| Crystal | Space group | System | Theory | Remark | Result |
|---|---|---|---|---|---|
| amorphous Al67B19Co14 oxide | - | - | ML-DFT-r2SCAN | a learned potential made the glass | total dielectric constant (electronic + ionic) 8.0 |
| GeNbSbO₆ | P3, #143 | V_{Nb}⁰, at the Nb-rich extreme | ML-DFT-r2SCAN | - | E_f 12.30 eV |
| CsY₂ThTe₂ | P4mm, #99 | (001) slab | ML-DFT-r2SCAN | - | surface energy γ 0.17 J m-2 |
| amorphous Sb32Ge23Te45 | - | - | ML-r2SCAN with HSE06's shift | a learned potential made the glass; this method failed a lab check | predicted optical band gap E_g from the Tauc plot 0.41 eV |